| Compound | Space group | Case | Theory | Remark | Defect's formation energy in mid-gap, under the growth that favours it [eV] |
|---|---|---|---|---|---|
| MgBe2O3 | Imm2 | interstitial Be | an ML model of the study of a defect (r2SCAN, against HSE06's band edges) | further charges may be stable | 1.42 |